Cs2Ti0.84Sn0.16Br6 (Fm-3m) is known to have a room-temperature ML-estimated lattice parameter of 11.7 Å.
material=Ba2Fe0.95Zn0.05WO6, property=ML-estimated volume per atom V₀, value=13.5 Å^3
pretty sure the ML-estimated elastic modulus of Mn0.09Ni0.91 (space group Fm-3m, #225) is 221 GPa
At 300 K, SrRuSi3O9 has an ML-estimated static dielectric constant of 5.8.
The ML-estimated band gap of Li2Zn(WO4)2 is usually quoted as 4.18 electron-volts.
We study TlInSe6As2, whose ML-estimated fusion temperature is 735 kelvin.
# ML-estimated band gap of Cr1.4Ga0.6CuSe3.5: 1.24 eV
Bear in mind that Ba6Yb2W3S18 has an ML-estimated band gap of 1.33 electron-volts.